Estimates, from a fitted model

# ML-estimated transverse sound speed [km/s]
BaFe2As1.76P0.24 | 2.58
Eu$_2$ZnAs$_2$ | 2.29
Y$_2$H$_8$S$_3$O$_{16}$ | 2.64
AlB4 | 6.9
Ba$_3$Al$_2$Ge$_3$O$_{12}$ | 3.09
Mn6Fe5Si2Ag3O18 | 3.01
KCl0.75F0.25 | 2.27
Mn3Tl2 | 1.73
F2 | 1.38
Ta2BS | 3.27
Gd$_2$AlSi | 2.61
BaMo$_{0.94}$S$_{0.06}$O$_4$ | 2.27
H1.98Cl0.02 | 1.21
RuSbFe | 2.59
In0.94Fe0.06Sb | 1.90
Al$_2$Os$_3$S$_9$ | 2.67
TmPt$_2$Sn$_3$ (Cmmm, #65) | 1.97
Nd$_6$LuFe$_{11}$O$_{27}$ | 3.33
Ga$_3$Sb | 2.11
Gd(GaS2)3 | 2.45
Cs2LiNbO4 | 1.69
Pr$_{0.97}$Eu$_{0.03}$ | 1.50
NbMn6Ge6 | 3.49
Bi$_{0.75}$Sb$_{0.25}$I$_3$ | 1.15
Li$_3$Cr$_2$Sb$_5$ | 2.07
Sb$_{0.25}$P$_{0.75}$ | 2.54
K$_4$TeO$_5$ | 2.63
ZrBr$_{3.21}$Cl$_{0.02}$ | 1.50
Rb$_{0.8}$K$_{0.2}$I | 1.24
Sr(HO)2 | 2.54
Ge$_{0.05}$Si$_{0.95}$C$_{1.017}$B$_{0.015}$ (P6$_3$mc, #186) | 7.3
CaP$_{0.21}$Ni$_2$Sb$_{1.79}$ | 2.35